Estimates, from a fitted model

For each compound: ML-estimated thermal conductivity [W/(cm K)]; ML-estimated tensile modulus [GPa]; ML-estimated bulk modulus [gigapascals]; ML-estimated Debye temperature [K]
AlIrPd2 is 0.53 223 213 322
Ba3GaSb3 is 0.0086 45.6 30.6 182
Nb2As4S15 is 0.0188 29.1 14.4 215
Yb3In5S12 is 0.0162 67 66 253
Nd2Sb7Co12 (P63/m) is 0.0351 151 122 316
Mg8Sn3Si is 0.0384 82 44.9 385
CeCo4P12 is 0.132 272 146 620
La2TbSn4Pt7 is 0.123 110 131 213